Approximate values from a learned model for materials that may not exist (not simulated directly):

Sb in Ag at 500 K / ML-r²SCAN / free energy of solute segregation to grain boundaries -0.18 eV
indium in aluminum at 450 K / ML-r²SCAN / free energy of solute segregation to grain boundaries -0.52 eV
hydrogen in aluminum at 450 K / ML-r²SCAN / free energy of solute segregation to grain boundaries -0.21 eV
silicon in nickel at 450 K / ML-r²SCAN / free energy of solute segregation to grain boundaries -0.42 eV
oxygen in tantalum at 750 K / ML-r²SCAN / free energy of solute segregation to grain boundaries -1.34 eV
calcium in iridium at 850 K / ML-r²SCAN / free energy of solute segregation to grain boundaries -1.47 eV
F in hcp Co at 850 K / ML-r²SCAN / free energy of solute segregation to grain boundaries -1.10 eV
sulfur in tantalum at 800 K / ML-r²SCAN / free energy of solute segregation to grain boundaries -2.30 eV